Machine-learning estimates, not calculations

formula; functional; remark; result
Pm-3m PrB6(111) on Pm-3m ScAl3(111); surrogate r2SCAN+rVV10; -; interface separation energy 2.88 J/m2
W-terminated W₂B(001)/Au(111) interface; surrogate r2SCAN+rVV10; this method has passed no lab check, and failed one on pairs that react; work of interfacial separation per unit area 3.94 J/m2
cubic LaRu₂(100) covered by cubic AuZn(111); surrogate r2SCAN+rVV10; -; interface separation energy 3.09 J/m2
tetragonal Ca₂ZnN₂(001) covered by cubic Au(111); surrogate r2SCAN+rVV10; this method failed a lab check: work of separation; interface separation energy 1.06 J/m2